ML-r2SCAN+rVV10 with HSE06 band edges predicts that the interface between Ta (110) and LiF (110) has a Schottky barrier to the conduction band of 4.87 eV.

ML-r2SCAN+rVV10 with HSE06 band edges predicts that the interface between Ta (110) and Ta<sub>2</sub>O<sub>5</sub> (111) has a Schottky barrier to the conduction band of 0.65 eV.